Machine-learning estimates, not calculations

a W2C (101)/PtTe2 (0001) stack was studied in surrogate r2SCAN+rVV10, where its ideal work of separation (W_sep) equals 2.23 J/m².

a Pt (100)/MoP (10-10) stack was studied in surrogate r2SCAN+rVV10, where its ideal work of separation (W_sep) equals 4.3 J/m².

P63/mmc Cd(10-11) on Fm-3m Pt(100) was studied in surrogate r2SCAN+rVV10, where its ideal work of separation (W_sep) equals 3.74 J/m².

a Nd (0001)/Ca4P2O (110) stack was studied in surrogate r2SCAN+rVV10 (remark: this method failed a lab check: work of separation), where its ideal work of separation (W_sep) equals 0.98 J/m².